Estimates from a network trained on simulations for possibly hypothetical materials:

* Rb6SrCe4Br24 (space group P4mm), (112) surface, from the bulk band edges: ML-r²SCAN+rVV10 E<sub>vac</sub> − E<sub>VBM</sub> 6.9 eV
* rhombohedral Cu<sub>3</sub>Cs<sub>2</sub>O<sub>4</sub> (space group R-3m), (01-12) surface plane, from the bulk band edges: ML-r²SCAN+U E<sub>vac</sub> − E<sub>VBM</sub> 3.0 eV
* monoclinic ZrGeF<sub>6</sub> (space group P2/c), (0 0 1) surface plane, from the bulk band edges: ML-r²SCAN+rVV10 E<sub>vac</sub> − E<sub>VBM</sub> 8.5 eV
* triclinic Sb<sub>4</sub>OS<sub>3</sub>Br<sub>4</sub> (space group P1), (1 -1 0) surface plane, from the bulk band edges: ML-r2SCAN meta-GGA E<sub>vac</sub> − E<sub>VBM</sub> 6.3 eV
* orthorhombic ZrSr<sub>2</sub>F<sub>8</sub> (space group Pnma), (1 0 0) surface plane, from the bulk band edges: ML-r2SCAN meta-GGA E<sub>vac</sub> − E<sub>VBM</sub> 8.7 eV
* orthorhombic Sr<sub>2</sub>CaO<sub>3</sub> (space group Immm), (0 1 1) surface plane, from the bulk band edges: ML-HSE06 hybrid DFT E<sub>vac</sub> − E<sub>VBM</sub> 4.2 eV
* monoclinic PtSiO<sub>4</sub> (space group Cm), (0 1 0) surface plane, from the bulk band edges: ML-HSE06 hybrid DFT E<sub>vac</sub> − E<sub>VBM</sub> 8.6 eV
* cinnabar-type mercuric telluride, (10-10) surface plane, from the bulk band edges: ML-r²SCAN+rVV10 E<sub>vac</sub> − E<sub>VBM</sub> 5.0 eV
* Ni3Mo2O8(PbO3) (space group P-1), (001) surface, from the bulk band edges: ML-r²SCAN+U E<sub>vac</sub> − E<sub>VBM</sub> 7.5 eV
* orthorhombic Rb<sub>2</sub>Te<sub>5</sub> (space group P2<sub>1</sub>2<sub>1</sub>2<sub>1</sub>), (0 0 1) surface plane, from the bulk band edges: ML-HSE06 hybrid DFT E<sub>vac</sub> − E<sub>VBM</sub> 4.3 eV
* tetragonal yttrium vanadate (YVO<sub>4</sub>) (space group I4<sub>1</sub>/a), (1 1 2) surface plane, from the bulk band edges: ML-r²SCAN+U E<sub>vac</sub> − E<sub>VBM</sub> 7.7 eV
* tetragonal H<sub>2</sub>Se<sub>5</sub> (space group I4/m), (1 0 0) surface plane, from the bulk band edges: ML-HSE06 hybrid DFT E<sub>vac</sub> − E<sub>VBM</sub> 5.8 eV
* BaRb2SnTe4 (space group Ama2), (100) surface, from the bulk band edges: ML-r²SCAN+rVV10 E<sub>vac</sub> − E<sub>VBM</sub> 4.4 eV
* rhombohedral zinc metagermanate (ZnGeO<sub>3</sub>) (space group R-3), (01-12) surface plane, from the bulk band edges: ML-r2SCAN meta-GGA E<sub>vac</sub> − E<sub>VBM</sub> 7.4 eV
* monoclinic Ca<sub>3</sub>B<sub>2</sub>O<sub>6</sub> (space group C2/c), (1 0 1) surface plane, from the bulk band edges: ML-r²SCAN+U E<sub>vac</sub> − E<sub>VBM</sub> 5.4 eV
* orthorhombic La<sub>2</sub>RbHO<sub>3</sub> (space group Immm), (0 0 1) surface plane, from the bulk band edges: ML-HSE06 hybrid DFT E<sub>vac</sub> − E<sub>VBM</sub> 3.5 eV
* triclinic Ga<sub>4</sub>Ca<sub>3</sub>O<sub>9</sub> (space group P-1), (1 0 0) surface plane, from the bulk band edges: ML-r2SCAN meta-GGA E<sub>vac</sub> − E<sub>VBM</sub> 6.1 eV
* orthorhombic CdBaO<sub>2</sub> (space group Cmcm), (0 1 0) surface plane, from the bulk band edges: ML-HSE06 hybrid DFT E<sub>vac</sub> − E<sub>VBM</sub> 5.7 eV
* trigonal SiB<sub>2</sub>O<sub>5</sub> (space group P3<sub>1</sub>21), (02-21) surface plane, from the bulk band edges: ML-HSE06 hybrid DFT E<sub>vac</sub> − E<sub>VBM</sub> 9.9 eV
* Ca5CuO6 (space group C2/m), (111) surface, from the bulk band edges: ML-r²SCAN+U E<sub>vac</sub> − E<sub>VBM</sub> 3.7 eV
* rhombohedral strontium titanium oxide (SrTiO<sub>3</sub>) (space group R-3c), (10-11) surface plane, from the bulk band edges: ML-HSE06 hybrid DFT E<sub>vac</sub> − E<sub>VBM</sub> 7.0 eV
* MnNiO3 (space group R-3), (2-1-13) surface, from the bulk band edges: ML-r²SCAN+U E<sub>vac</sub> − E<sub>VBM</sub> 7.0 eV
* monoclinic ferric sulphate (Fe<sub>2</sub>(SO<sub>4</sub>)<sub>3</sub>) (space group P2<sub>1</sub>/c), (0 1 0) surface plane, from the bulk band edges: ML-r²SCAN+U E<sub>vac</sub> − E<sub>VBM</sub> 9.4 eV
* Rb4Bi2O5 (space group Pnna), (100) surface, from the bulk band edges: ML-HSE06 hybrid DFT E<sub>vac</sub> − E<sub>VBM</sub> 4.7 eV